Properties predicted by machine learning for real and hypothetical materials (not first-principles results):

When Ga2TaO5 [Pnnm] is calculated with ML-r²SCAN, the ε_inf is 4.29.
We ran ML-r²SCAN on ZrSeO5 [C2/c] and found that its ε_inf is 3.66.
When BaZn2Si3As6 [Fdd2] is calculated with ML-r²SCAN, the r2SCAN high-frequency relative permittivity is 11.3.
We ran ML-HSE06 on Ag2InSbS4 [Pmn2_1] and found that its ε_inf is 7.09.
We ran ML-r²SCAN+U+rVV10 and HSE06 on MnBiF3 [P-1] and found that its ε_inf is 4.45.
When Ac2SrGeO6 [P2_1/c] is calculated with ML-HSE06, the ε_inf is 3.92.
We ran ML-HSE06 on H15C16N4ClO2 [P2_1] and found that its ε_inf is 2.91.
When CoAgO2 [R-3m] is calculated with ML-r²SCAN+U, the ε_inf is 8.9.
When CsNb3Mo2O14 [R-3m] is calculated with ML-r²SCAN, the r2SCAN high-frequency relative permittivity is 4.22.
We ran ML-r²SCAN on TmTiO3Cl [C2/m] and found that its ε_inf is 4.31.
When Sr3CrCu2PdO10 [C2/m] is calculated with ML-HSE06, the ε_inf is 5.82.
We ran ML-r²SCAN on Bi2Cu2O5 [Cc] and found that its r2SCAN high-frequency relative permittivity is 7.08.